Ag2Sn2Se3 (space group R-3m)
functional: ML-r2SCANh
ε$_{inf}$: 18.6